Machine-learning estimates, not calculations

With surrogate r2SCAN+rVV10, we obtain for a C2221 BaNb2O6 (001)/P63mc ZnS (10-10) stack a work of separation of 0.68 J/m².